1. SrSb2 (space group Pnma): ML-r2SCAN longitudinal sound velocity 3.41 km s⁻¹
2. Na4In (space group I4/m): ML-r2SCAN longitudinal sound velocity 3.04 km s⁻¹
3. Zr2MnSr3O9 (space group P6_3mc): ML-r²SCAN+U longitudinal sound velocity 7.12 km s⁻¹
4. Sc4Zr3O12 (space group P1): ML-r2SCAN longitudinal sound velocity 7.97 km s⁻¹
5. CrVSe2 (space group P-4m2): ML-r²SCAN+rVV10 longitudinal sound velocity 3.40 km s⁻¹
6. Mo7Si5 (space group Cmmm): ML-r2SCAN longitudinal sound velocity 7.35 km s⁻¹
7. Pd2CaSr7O12 (space group R32): ML-r2SCAN longitudinal sound velocity 5.86 km s⁻¹
8. Sr2NiSb (space group Immm): ML-r²SCAN+rVV10 longitudinal sound velocity 3.67 km s⁻¹
9. Ir2Cu8Ga4Lu (space group Cm): ML-r2SCAN longitudinal sound velocity 4.50 km s⁻¹
10. TcLiKF6 (space group P-31c): ML-r2SCAN longitudinal sound velocity 4.14 km s⁻¹
11. YSr2Sb2 (space group P-3m1): ML-r²SCAN+rVV10 longitudinal sound velocity 3.59 km s⁻¹
12. AgPdMg2 (space group P4/mmm): ML-r2SCAN longitudinal sound velocity 4.44 km s⁻¹
13. Sn3Y2RaSe19 (space group Pnma): ML-r²SCAN+rVV10 longitudinal sound velocity 3.09 km s⁻¹
14. CaTi3TePdO12 (space group P312): ML-r2SCAN longitudinal sound velocity 6.65 km s⁻¹
15. Bi3Ca4Sb (space group Pmm2): ML-r2SCAN longitudinal sound velocity 3.29 km s⁻¹
16. V7Si6RuPt4Rh (space group Pnc2): ML-r2SCAN longitudinal sound velocity 5.92 km s⁻¹
17. GaSbS (space group P2_13): ML-r2SCAN longitudinal sound velocity 4.02 km s⁻¹
18. Cs8Te (space group I4/m): ML-r2SCAN longitudinal sound velocity 2.10 km s⁻¹
19. Y6ZnGe2S14 (space group P3): ML-r2SCAN longitudinal sound velocity 5.12 km s⁻¹
20. Al2Au9Ca (space group I4_1/amd): ML-r2SCAN longitudinal sound velocity 3.20 km s⁻¹
21. PdRhLaGe2 (space group P4/nmm): ML-r2SCAN longitudinal sound velocity 4.70 km s⁻¹
22. Au2Al13 (space group Amm2): ML-r2SCAN longitudinal sound velocity 5.38 km s⁻¹
23. CoFeDy2Si2C (space group Cmmm): ML-r2SCAN longitudinal sound velocity 5.59 km s⁻¹
24. C12H12ZnN10O2 (space group P2_1/c): ML-r²SCAN+rVV10 longitudinal sound velocity 4.19 km s⁻¹